RuB₂/CdTe(110)
functional: ML-DFT (r2SCAN)
interface energy: 1.52 J/m²

orthorhombic Ag1 Al2 Ga2 In2 Y4 (space group Pmm2, #25)
functional: ML-DFT (r2SCAN)
predicted band gap: 0.00 eV

triclinic Ca1 Nb1 O4 (space group P-1, #2)
functional: ML-hybrid DFT (HSE06)
predicted band gap: 4.81 eV

NiAl(110) coating on sinoite-structured Si₂N₂O(110)
functional: ML-r2SCAN+rVV10
remark: this method failed a lab check
work of separation: 1.73 J/m²

orthorhombic Ag1 O4 Rh1 Sn1 (space group Imma, #74)
functional: ML-DFT (r2SCAN)
remark: without LO-TO splitting
highest zone-center phonon: 633 cm-1

trigonal Li2 O9 Tc4 (space group P-3c1, #165)
functional: ML-DFT (r2SCAN)
mean lattice thermal conductivity with one isotope of each element at 300 K by the Boltzmann equation in r2SCAN: 7.3 W/(m K)

tetragonal Na3 O8 Ta1 (space group I-42m, #121)
functional: ML-DFT (r2SCAN)
mean lattice thermal conductivity with one isotope of each element at 300 K by the Boltzmann equation in r2SCAN: 1.44 W/(m K)

YIr₂/Si(100), with H segregation
functional: ML-DFT (r2SCAN)
interface energy: -0.06 J/m²

tetragonal Ag3 Ca9 N5 Np1 (space group I4₁/amd, #141)
functional: ML-DFT (r2SCAN)
resistivity at 300 K: 55 μΩ cm

Al(111) coating on α-MoB-structured WB(110)
functional: ML-r2SCAN+rVV10
remark: this method failed a lab check
work of separation: 2.80 J/m²

rhombohedral Bi1 Rb1 Se2 (10-14) (space group R-3m, #166)
functional: ML-r2SCAN+rVV10
ionization potential: 4.64 eV

non-crystalline N₅₆Si₃₉O₅ (ρ = 2.909 g/cm³)
functional: ML-r2SCAN+rVV10
remark: a learned potential made the glass
formation energy: -1.20 eV/atom

monoclinic Hf1 Mg3 O7 Zr1 (space group P2₁, #4)
functional: ML-DFT (r2SCAN)
electronic permittivity: 3.73

triclinic Br6 Cu1 Fe1 K1 (space group P1, #1)
functional: ML-r2SCAN+U
hole mass: 5.7 m_e

tetragonal O5 V1 W1 (001) (space group P4/n, #85), from the bulk band edges
functional: ML-r2SCAN+U+rVV10
ionization potential: 7.09 eV

monoclinic Mn3 Se5 Si1 (space group P2₁/c, #14)
functional: ML-DFT (r2SCAN)
hole mass: 1.57 m_e